Approximate values: calculated results with some random noise added.

The table lists the approximate r2SCAN+rVV10 work of separation for R-3m SrZrN2(10-14) on Fd-3m ZnAl2S4(110) as 0.71 J/m^2.
Turning to ZrPtGe(001) deposited on Ag(111), the approximate r2SCAN+rVV10 work of separation amounts to 2.26 J/m^2.
The short answer is that the approximate r2SCAN+rVV10 work of separation for LaNi2(110) deposited on CoSb3(110) (remark: this method failed a lab check: work of separation) is 2.76 J/m^2.
Our approximate r2SCAN+rVV10 estimate of the work of separation for TiN(100) deposited on CaI2(0001) (remark: this method failed a lab check: work of separation) is 0.03 J/m^2.
